Within ML-r²SCAN, MnCo2Pt (space group Fm-3m) is found to have an interband ε2 (1.25 eV) of 21.9. MgPtZn17 (space group R3m, no. 160) was studied in ML-r²SCAN, where its wavelength (dip in reflectance) equals 627 nm. Within ML-r²SCAN, MgCu2Y (space group P4mm, no. 99) is found to have an interband ε2 (0.75 eV) of 47.2. Tl7S10 (space group R32, no. 155) (at T = 300 K) was studied in ML-r²SCAN, where its frequency below which heat is carried (90%) equals 50.4 cm-1. La2PdPtZn4 (space group Amm2, no. 38) was studied in ML-r²SCAN, where its elastic constant (C12) equals 87 GPa. Within ML-r²SCAN, RhPdBi2 (space group P-3m1, no. 164) is found to have a net magnetic moment of 0.000 μB/atom. Within ML-r²SCAN+rVV10 with HSE06 band edges, monoclinic MoO2(010) on top of tetragonal CuGaS2(110), lattice match 2 (remark: this method failed a lab check) is found to have a hole barrier of 0.91 eV. TiNb6Pt (space group Amm2, no. 38) was studied in ML-r²SCAN, where its formation energy with spin-orbit coupling equals -0.24 eV/atom. Within ML-r²SCAN, NiOsSi (space group Ama2, no. 40) is found to have a lead of parallel spins over the best other order of 0 meV per magnetic atom. Within ML-r²SCAN, Te2TaFe8Al (space group R3m, no. 160) is found to have a resistivity times mean free path along worst axis of 43.6 ×10⁻¹⁶ Ω m². RaLa3Mg3CrO12 (space group R3, no. 146) was studied in ML-r²SCAN+U and HSE06, where its refractive index equals 2.51. YbIn2S4 (space group P-6m2, no. 187) was studied in ML-r²SCAN+rVV10, where its cohesive energy equals 4.01 eV/atom.